ML estimates for possibly hypothetical materials.

Formula & Symmetry & System & Theory & Result \\
\hline
tetragonal Al$_{47}$PbSi$_{16}$ (aluminum lead silicide) & I4/mmm, #139 & (100) slab & ML-RPBE & hydrogen adsorption energy calculated with the RPBE functional -0.1 eV \\
monoclinic LaCuAl$_2$O$_4$ (lanthanum copper aluminum oxide) & Cm, #8 & (112) slab & ML-RPBE & adsorption energy of OH calculated with the RPBE functional -1.2 eV \\
orthorhombic Y$_7$B$_4$C$_4$(001) slab & Immm, #71 & - & ML-r²SCAN & E$_{ad}$ of F using r²SCAN -3.4 eV \\
cubic zinc monoxide(100) slab & Fm-3m, #225 & - & ML-r²SCAN & E$_{ad}$ of O using r²SCAN 3.4 eV \\
orthorhombic Sc$_3$SbSe$_2$(010) slab & Immm, #71 & - & ML-RPBE & nitrogen adsorption energy calculated with the RPBE functional 0.4 eV \\
orthorhombic Pt$_3$Au intermetallic & Cmmm, #65 & (100) slab & ML-RPBE & hydrogen adsorption energy calculated with the RPBE functional -0.4 eV \\
tetragonal Hf$_3$NbAl$_2$ intermetallic & P4$_2$/mcm, #132 & (101) slab & an ML model of the study of adsorption in HSE06+D4 (starting from r2SCAN's structures) & OH adsorption energy (HSE06+D4) -2.5 eV \\
hexagonal MnAl$_6$Si$_2$ (manganese aluminum silicide) & P-62m, #189 & (10-10) slab & ML-RPBE & hydrogen adsorption energy calculated with the RPBE functional -0.2 eV \\
orthorhombic Sr$_4$Sn$_2$Se$_9$ (strontium tin selenide) & Pbam, #55 & (110) slab & an ML model of the study of adsorption in HSE06 (starting from r2SCAN+rVV10's structures) & ΔE_S* (HSE06) -0.1 eV \\
trigonal Sc$_2$TaCd$_3$Au$_2$ intermetallic & P3m1, #156 & (01-12) slab & ML-r²SCAN & E$_{ad}$ of H using r²SCAN -0.8 eV \\
Ni5Ga2Al & I4/mmm & (001) surface & ML-r²SCAN & E$_{ad}$ of C using r²SCAN 2.1 eV \\
orthorhombic CeNi$_2$Cu$_2$Al intermetallic & Cmmm, #65 & (110) slab & ML-RPBE & sulfur adsorption energy calculated with the RPBE functional -2.7 eV \\